| formula | theory | remark | result |
|---|---|---|---|
| GaAsP (P content 37.5%)/In0.4375Al0.375Ga0.1875As, strained to GaAs (001) | ML-HSE06+SOC | this method failed a lab check | valence band lineup (GaAs0.625P0.375 measured from In0.4375Al0.375Ga0.1875As) -0.05 eV |
| In0.75Ga0.25As/AlAs0.5P0.5 on GaP(001) | ML-HSE06+SOC | this method failed a lab check | valence band lineup (In0.75Ga0.25As measured from AlAs0.5P0.5) 1.15 eV |
| CdSSe (Se content 18.75%)/CdSSe (Se content 12.5%), strained to CdS (110) | ML-HSE06+SOC | this method failed a lab check | valence band lineup (CdS0.8125Se0.1875 measured from CdS0.875Se0.125) 0.05 eV |
| Hg0.3125Cd0.6875S/GaAs0.0625Sb0.9375 on InP(001) | ML-HSE06+SOC | this method failed a lab check | valence band lineup (Hg0.3125Cd0.6875S measured from GaAs0.0625Sb0.9375) -1.76 eV |
| InGaAs (In content 68.75%)/AlSb, strained to InAs (001) | ML-HSE06+SOC | this method failed a lab check | valence band lineup (In0.6875Ga0.3125As measured from AlSb) -0.12 eV |
| In0.5625Ga0.4375As/InAs0.5625P0.4375 on GaSb(110) | ML-HSE06+SOC | this method failed a lab check | valence band lineup (In0.5625Ga0.4375As measured from InAs0.5625P0.4375) 0.23 eV |
| Al0.6875Ga0.3125As0.4375P0.1875Sb0.375/InAlP (In content 75%), strained to GaAs (001) | ML-HSE06+SOC | this method failed a lab check | valence band lineup (Al0.6875Ga0.3125As0.4375P0.1875Sb0.375 measured from In0.75Al0.25P) 0.72 eV |
| AlGaN (Al content 75%)/Mg0.125Cd0.1875Zn0.6875O, strained to ZnO (10−10) | ML-HSE06+SOC | this method failed a lab check | valence band lineup (Al0.75Ga0.25N measured from Mg0.125Cd0.1875Zn0.6875O) -0.30 eV |